Estimated by a model fitted to DFT

## β-Ga2O3, nearest-neighbour configuration of substitutional Ag on the Ga site and Mg at a site normally held by Ga
ML-predicted HSE06 results
remark: shallow levels aren't counted
transition level above valence band (-2/-3): 2.48 eV